Provenance: each value below was estimated by a machine-learned model emulating the named method, and none was calculated or measured. Some random noise has been added.

Note on a single Sb atom replacing Si at the boundary between Si(001) and a film of Hf3Ge2 (remark: an idealized interface): best-site segregation energy (interface minus semiconductor interior) with ML-estimated r2SCAN is -0.7 eV.
Note on a single B interstitial at the junction of La and Ge(111) (remark: an idealized interface): segregation energy per dopant atom with ML-estimated r2SCAN is -4.1 eV.
The ML-estimated r2SCAN result for the bulk-to-interface segregation energy of a single S interstitial placed at the Hf5Ge3-on-Si(001) interface (remark: an idealized interface) is -2.4 eV.
For substitutional S at an interface site in the LaGe (relaxed from COD 7222537)/SiGe(001) stack (remark: an idealized interface), the dopant segregation energy at the ML-estimated r2SCAN level of theory is about -2.2 eV.
Note that the ML-estimated r2SCAN interface segregation energy for a single Se atom replacing Si at the buried interface of Sb-covered SiGe(110) (remark: an idealized interface) is -1.4 eV.
For substitutional Mg on the Si site at the amorphous Ta0.7La0.3O2.2/Si(001) interface (remark: an idealized interface; a learned potential made the glass), the interface segregation energy (referenced to the dopant inside the semiconductor, negative if the best interface site attracts it) at the ML-estimated r2SCAN level of theory is about -0.9 eV.
